Predictions of a model fitted to DFT for known or invented materials.

| crystal | symmetry | system | theory | remark | result |
|---|---|---|---|---|---|
| amorphous Ge32Sb16S32Se20 | - | - | ML-DFT (r2SCAN) | a learned potential made the glass | static dielectric constant 17.4 |
| double perovskite Y2NiRuO6 | - | - | ML-r²SCAN+U | - | effective mass of electrons 4.5 m_e |
| Zn2Si | Fm-3m, cubic | - | ML-HSEsol | - | low-frequency dielectric constant 24.4 |
| Sc4Pt5Sb | P4/mmm, tetragonal | - | ML-DFT (r2SCAN) | - | enthalpy of formation -1.14 eV per atom |
| aluminium diboride-type scandium diboride (10−11)–platinum(111) interface | - | - | ML-r²SCAN+rVV10 | this method failed a lab check | reversible work per unit area to separate the interface into two free surfaces 4.44 J m⁻² |
| V(110) on CaTiO3(100) (orthorhombic perovskite structure) | - | - | ML-r²SCAN+rVV10 with HSE06 band edges | - | electron Schottky barrier -0.01 eV |
| W | Pm-3n, cubic | dilute limit of P doping | ML-DFT (r2SCAN) | - | enthalpy of dissolution of the solute from its elemental form 0.88 eV |
| Sc3MnGe | Imma, orthorhombic | - | ML-DFT (r2SCAN) | - | plasma energy ħω_p 1.66 eV |
| C2H8N4O4S2 | P-1, triclinic | - | ML-DFT (r2SCAN) | - | high-frequency dielectric constant ε∞ 2.82 |
| zirconium silicon telluride contact to monolayer tin monoxide | - | - | ML-r²SCAN+rVV10 with HSE06 band edges | this method failed a lab check | electron Schottky barrier 2.22 eV |
| a-Nb0.45Zr0.32Hf0.23O2.225 | - | - | ML-r²SCAN+rVV10 | a learned potential made the glass | modulus of elasticity in tension 107 GPa |
| Zr6Rh7Al16(111) surface | Fm-3m, cubic | - | an ML model of the study of adsorption in HSE06+D4 (starting from r²SCAN+rVV10's structures) | - | CO adsorption energy (HSE06+D4) -3.26 eV |
| Zn4O3Se | P-43m, cubic | - | ML-r²SCAN+rVV10 | - | isotopically pure average lattice thermal conductivity at 300 K (r2SCAN, BTE) 19.9 W m-1 K-1 |
| Zr2TaNbO6F6 | P1, triclinic | - | ML-hybrid DFT (HSE06) | - | predicted band gap 4.80 eV |
| Y2Ge2O7 | Fd-3m | Ni on Ge's site | an ML model of the study of a defect (r²SCAN, against HSE06's band edges) | further charges may be stable | formation energy of the defect with the Fermi level at mid-gap, under growth conditions that favour it 0.53 eV |
| ZrNb2Si2 | P4/mbm, tetragonal | - | ML-DFT (r2SCAN) | - | shear modulus of elasticity 124 GPa |